| Formula | Space group | System | Functional | Remark | Result |
|---|---|---|---|---|---|
| Mg2As2O7 | Immm | - | ML-PBE0 | - | ion-clamped dielectric constant 3.00 |
| YSi6 | P3m1 | (0001) surface | ML-r²SCAN | - | surface formation energy 0.97 J/m² |
| NaCaAlBr$_{6}$ | C2, No. 5 | - | ML-r²SCAN+rVV10 | - | hole effective mass 4.2 m_0 |
| Ba$_{2}$CuO$_{2}$Cl$_{2}$ | I4/mmm, No. 139 | - | ML-r²SCAN and HSE06 | - | ion-clamped dielectric constant 3.86 |
| ZnBeTe$_{2}$ | R3m, No. 160 | temperature: 300 | ML-r²SCAN+rVV10 | - | isotropic average of the lattice thermal conductivity tensor at 300 K without isotopic disorder (phonon Boltzmann equation, r2SCAN meta-GGA) 25.7 W/(m K) |
| CaTaF7 | P21/m | (001) surface, from the bulk band edges | ML-HSE06 | - | ionization potential 11.48 eV |
| junction between β-Al$_{0.75}$In$_{0.5}$Ga$_{0.75}$O$_{3}$ and β-Al$_{1.25}$In$_{0.25}$Ga$_{0.5}$O$_{3}$ on β-Ga$_{2}$O$_{3}$(010) | - | - | an ML model of a dielectric-dependent hybrid with spin–orbit coupling | this method failed a lab check | valence band offset of β-Al$_{0.75}$In$_{0.5}$Ga$_{0.75}$O$_{3}$ with respect to β-Al$_{1.25}$In$_{0.25}$Ga$_{0.5}$O$_{3}$ 0.18 eV |
| LaAsO$_{4}$ | Pbcn, No. 60 | - | ML-r²SCAN | - | isotropic average of the lattice thermal conductivity tensor at 300 K without isotopic disorder (phonon Boltzmann equation, r2SCAN meta-GGA) 3.10 W/(m K) |
| CoAl(110) on top of SiC(110) (zinc blende type) | - | - | ML-r²SCAN+rVV10 with HSE06 band edges | - | barrier height Φ$_{Bn}$ 0.57 eV |
| junction between PbZr$_{0.25}$Ti$_{0.75}$O$_{3}$ and AgNbO$_{3}$ on KTaO$_{3}$(001) | - | - | an ML model of a dielectric-dependent hybrid with spin–orbit coupling | this method failed a lab check | conduction band offset of AgNbO$_{3}$ with respect to PbZr$_{0.25}$Ti$_{0.75}$O$_{3}$ -0.40 eV |
| Fm$\bar{3}$m Al(100)/Cmme Pb$_{2}$OClF(010) | - | - | ML-r²SCAN+rVV10 | this method failed a lab check | work of separation (WoS) 0.33 J/m² |
| LiMg$_{2}$AlO$_{4}$ | Pmc2$_{1}$, No. 26 | - | ML-HSE06 | - | estimated E$_{g}$ 6.16 eV |
| I4/mcm CoSn2(100) on R-3 CaSnO3(10-14) | - | - | ML-r²SCAN+rVV10 with HSE06 band edges | this method failed a lab check | barrier height Φ$_{Bn}$ 1.03 eV |
| ZrFe$_{2}$ | Fd$\bar{3}$m, No. 227 | (311) facet | ML-r²SCAN | - | surface formation energy 2.46 J/m² |
| Ta(W) alloy at 550 K | - | - | ML-r²SCAN | - | free energy of grain boundary segregation -0.14 eV |
| junction between K$_{0.5}$Na$_{0.5}$Ta$_{0.25}$Nb$_{0.75}$O$_{3}$ and LaAl$_{0.5}$Y$_{0.5}$O$_{3}$ on SrTiO$_{3}$(001) | - | - | an ML model of a dielectric-dependent hybrid with spin–orbit coupling | this method failed a lab check | valence band offset of K$_{0.5}$Na$_{0.5}$Ta$_{0.25}$Nb$_{0.75}$O$_{3}$ with respect to LaAl$_{0.5}$Y$_{0.5}$O$_{3}$ 0.06 eV |